Estimates, from a fitted model

# ML-estimated heat of formation [eV per atom]; ML-estimated mean atomic volume [Å³]
NaPo13 is -0.04, 36
tetragonal PuPb (space group P4/mmm) is -0.51, 28
U2TiO6 is -3.6, 12.7
ThPt2 is -1.2, 20
K4UO5 is -2.5, 18.0
PaZn4 is -0.23, 18.0
Po10Pb3 is -0.10, 36
NpPt2 is -0.9, 18.7
Y2.9Th0.1Ni5O12 is -2.2, 10.9
NaAcF4 is -4.0, 15.1
Th3Tl is -0.21, 31
Cs2NaPuZrI9 is -1.5, 43
U1.5Ti1.5O6 is -3.5, 12.5